Estimates, from a fitted model

Columns: ML-estimated direct bandgap [eV]; ML-estimated volume per atom [Å³]; ML-estimated room-temperature thermal conductivity [W m⁻¹ K⁻¹]; ML-estimated heat of formation [eV/atom]; ML-estimated static dielectric constant ε_s
Eu2SnS5 (space group Pnma), 1.5 22.6 1.44 -1.55 16
Ce0.95In0.05Ga4AgSe8, 1.7 25.2 0.89 -0.91 11
Cs2AgBiBr3.98I2.02, 2.4 38.5 0.306 -1.17 13
CuHoSe3Sn, 1.5 23.7 0.80 -1.05 23
Tl2Al2SeO3 (space group C2/c), 2.7 18.63 1.56 -2.00 18
ordered InTe0.5S0.5, 1.0 26.8 1.17 -0.50 19
(CH3IrH3)3Sb2I9, 2.3 19.20 1.40 -0.22 6.2
Zn0.9352Sb0.0136Bi0.0546S0.9966, 2.8 20.4 4.20 -0.95 10
(OH3NH3)3Bi2Cl9, 4.4 13.73 0.70 -0.78 10
Nb0.16Ta0.84O2, 0.51 11.63 3.34 -2.88 28
NaDy2AlO5, 5.7 12.28 2.51 -3.46 14
Rb3Sb2Cl9, 3.2 31.8 0.50 -1.54 13
GaTePb, 0.74 30.9 2.93 -0.37 17
NiNd0.35Ga1.65O4, 4.0 10.43 3.16 -2.15 15
La3PrBi2Te9, 0.62 33.1 0.65 -1.21 48
Zn3SbN, 0.76 16.29 3.28 -0.05 27